Output of a DFT surrogate for known or invented materials.

| Compound | Functional | Remark | Result |
|---|---|---|---|
| KI(100)/CuInSe2(101) | ML-r²SCAN+rVV10 with HSE06 band edges | - | valence band offset ΔEv (positive if lower in CuInSe2) -1.26 eV |
| K2PdCl6(110)/CsH(100) | ML-r²SCAN+rVV10 with HSE06 band edges | - | valence band offset ΔEv (positive if lower in CsH) -1.74 eV |
| LiCoO2(10-14)/BaHfN2(001) | ML-r²SCAN+rVV10 with HSE06 band edges | - | valence band offset ΔEv (positive if lower in BaHfN2) -1.36 eV |
| trigonal Si3N4(10-10)/Sr2GeSe4(010) | ML-r²SCAN+rVV10 with HSE06 band edges | - | valence band offset ΔEv (positive if lower in Sr2GeSe4) -0.48 eV |
| MgSe2(110)/trigonal La2O3(0001), coincidence cell 2 | ML-r²SCAN+rVV10 with HSE06 band edges | - | valence band offset ΔEv (positive if lower in La2O3) 1.25 eV |
| KHoS2(10-11)/BaSrTi2O6(100) [perovskite (110)] | ML-r²SCAN+rVV10 with HSE06 band edges | 4f levels left out | valence band offset ΔEv (positive if lower in BaSrTi2O6) 1.58 eV |
| La2SiO5(10-1)/orthorhombic CsPbBr3(010) | ML-r²SCAN+rVV10 with HSE06 band edges | - | valence band offset ΔEv (positive if lower in CsPbBr3) -2.01 eV |
| Pnma YF3(010) on I41/amd TiO2(101) | ML-r²SCAN+rVV10 with HSE06 band edges | - | valence band offset ΔEv (positive if lower in TiO2) -2.56 eV |
| BeO(11-20)/TiO2(101) (P42/mnm), coincidence cell 2 | ML-r²SCAN+rVV10 with HSE06 band edges | - | valence band offset ΔEv (positive if lower in TiO2) -0.93 eV |
| R-3m Ge4As2Te7(0001) on F-43m GaN(110) | ML-r²SCAN+rVV10 with HSE06 band edges | - | valence band offset ΔEv (positive if lower in GaN) 1.54 eV |
| Ag2ZnSnS4(001)/NiSe(110) (F-43m) | ML-r²SCAN+rVV10 with HSE06 band edges | - | valence band offset ΔEv (positive if lower in NiSe) 0.29 eV |
| Mg2Ge(110)/InP(110) | ML-r²SCAN+rVV10 with HSE06 band edges | - | valence band offset ΔEv (positive if lower in InP) 1.07 eV |
| V2O5(001)/GaSb(110) | ML-r²SCAN+rVV10 with HSE06 band edges | - | valence band offset ΔEv (positive if lower in GaSb) -2.61 eV |
| LaFeO3(100)/ZnSe(110) | ML-r²SCAN+rVV10 with HSE06 band edges | - | valence band offset ΔEv (positive if lower in ZnSe) -1.79 eV |
| GdAlO3(001)/BaMg2N2(10-11) (P-3m1) | ML-r²SCAN+rVV10 with HSE06 band edges | 4f levels left out | valence band offset ΔEv (positive if lower in BaMg2N2) -2.99 eV |
| CaI2(0001)/ZnAs(010), coincidence cell 2 | ML-r²SCAN+rVV10 with HSE06 band edges | - | valence band offset ΔEv (positive if lower in ZnAs) -2.15 eV |
| P-421m BaS3(001) on P-4m2 AlInAs2(112) [zincblende (110)] | ML-r²SCAN+rVV10 with HSE06 band edges | - | valence band offset ΔEv (positive if lower in AlInAs2) -1.06 eV |
| AlF3(0001)/BaZnOS(011) | ML-r²SCAN+rVV10 with HSE06 band edges | - | valence band offset ΔEv (positive if lower in BaZnOS) -6.13 eV |
| Immm Na2PtO2(011) on Cc Cu2SnS3(010) | ML-r²SCAN+rVV10 with HSE06 band edges | - | valence band offset ΔEv (positive if lower in Cu2SnS3) -0.34 eV |
| I4/mmm Ba2SnO4(001) on Fd-3m MgAl2O4(100) | ML-r²SCAN+rVV10 with HSE06 band edges | - | valence band offset ΔEv (positive if lower in MgAl2O4) 1.48 eV |
| tetragonal HfO2(100)/AgAlS2(101) | ML-r²SCAN+rVV10 with HSE06 band edges | - | valence band offset ΔEv (positive if lower in AgAlS2) -2.49 eV |
| Sr3Ti2O7(001)/CaMg2Sb2(10-11) | ML-r²SCAN+rVV10 with HSE06 band edges | - | valence band offset ΔEv (positive if lower in CaMg2Sb2) -3.19 eV |
| I-42m Cu2CdSnS4(001) on P42/mnm TiO2(100) | ML-r²SCAN+rVV10 with HSE06 band edges | - | valence band offset ΔEv (positive if lower in TiO2) 2.59 eV |
| Gd3BiO3(20-1)/Si(110), coincidence cell 2 | ML-r²SCAN+rVV10 with HSE06 band edges | 4f levels left out | valence band offset ΔEv (positive if lower in Si) 0.96 eV |